Crystal; Space group; Method; Imaginary part of the interband dielectric function at 1.25 eV
BaCo3Ge2; P6_3/mmc, hexagonal; ML-r2SCAN; 22
LaAuZn11; I4/mcm, tetragonal; ML-r2SCAN; 42
Li3PtAg5Sn3; P3m1; ML-r2SCAN; 19
La15Bi2P7N7; Amm2, orthorhombic; ML-r²SCAN+rVV10; 3.0
Ca2PdSi3; P6/mmm, hexagonal; ML-r2SCAN; 10
Nb4SiC2Sb; P-6m2, hexagonal; ML-r2SCAN; 36
La2RuRhP2O2; P-4m2, tetragonal; ML-r2SCAN; 4.4
Pt3Cu; P-6m2, hexagonal; ML-r2SCAN; 33
ZrTaNbWSe6; P21/m; ML-r2SCAN; 11
SrMgPdBi2; P4/nmm, tetragonal; ML-r2SCAN; 8
La4Ta3Cu4Si4Mo; Pmmm, orthorhombic; ML-r2SCAN; 27
Ti3Nb2Mn3; Immm; ML-r2SCAN; 30
Sc3Ga2Al; Cmmm; ML-r2SCAN; 35
Ti4C2S; Cmcm, orthorhombic; ML-r2SCAN; 30
ordered Y4Al1.5In1.5Ag; P4/mmm, tetragonal; ML-r2SCAN; 34
BaSnSb2; Pnma, orthorhombic; ML-r²SCAN+rVV10; 16